Ni vacancy hopping in NiTiO3 (nickel titanate) in P-1 (ion charge: 2, path: the easiest) was studied in ML-HSE06 on a learned potential's paths, where its activation energy for migration equals 1.36 eV.
Ge vacancy hopping in GeBi2Te4 in R-3m (ion charge: 2, path: the easiest) was studied in ML-r²SCAN+rVV10 on a learned potential's paths, where its activation energy for migration equals 1.62 eV.
Within ML-r²SCAN on a learned potential's paths, O interstitial migration in V2In4Hg3O14 in P63/mcm (ion charge: 1, path: the easiest) is found to have an activation energy for migration of 1.23 eV.
Within ML-r²SCAN+U on a learned potential's paths, Mn migration by the vacancy mechanism in Mn2Pa2O7 in C2/m (charge: 2, path: the easiest) is found to have an activation energy for migration of 1.05 eV.